# Surrogate-model predictions for known or invented materials

Y-Ag-Bi compound Y3AgBi3 in P4/mmm, #123
functional: ML-r²SCAN+rVV10
total magnetic moment per atom: 0.000 Bohr magnetons per atom

thallium manganese fluoride Tl2MnF6 in P-3m1, #164
functional: ML-r²SCAN shifted to the HSE06 gap
linear absorption coefficient (direct transitions, 589 nm): 0.0 per μm

Sr-Y-Pd compound SrYPd2 in Amm2, #38
functional: ML-r2SCAN meta-GGA
cohesive energy per atom: 4.25 eV/atom

Ba-Mg-Ag-Pd compound Ba5Mg2Ag2Pd8 in R3m, #160
functional: ML-r2SCAN meta-GGA
ε_2^inter(0.5 eV): 46

SrLaAl4 in Immm
functional: ML-r2SCAN meta-GGA
minimum Drude plasma frequency over polarization directions: 1.89 eV

cobalt nickel silicide Co2NiSi in F-43m, #216
functional: ML-r2SCAN meta-GGA
visible light transmittance of a 10 nm film: 25.2 %

iron(III) sulfide (Fe2S3) in I4_1/amd, #141
functional: ML-r2SCAN meta-GGA
universal anisotropy factor A_U: 0.245

B2Cu2Ir11Mg2Sb2 in P4_2/mnm, #136
functional: ML-r2SCAN meta-GGA
real permittivity ε′ at 633 nm: 0.9

SrMn2Ti in Fm-3m
functional: ML-r2SCAN meta-GGA
net magnetization: 0.506 T

SrMg4Pt in Pmma
functional: ML-r2SCAN meta-GGA
ε_2^inter(1.25 eV): 20.6

AgBiO5W in C2/c, #15
functional: ML-r2SCAN meta-GGA
atomic volume: 15.5 Å^3/atom

lutetium strontium germanide LuSrGe3 in I-43m, #217
functional: ML-r2SCAN meta-GGA
ratio of absorption cross-section to particle volume for a small sphere suspended in water at wavelengths of 400 to 700 nm: 14.2 μm²/μm³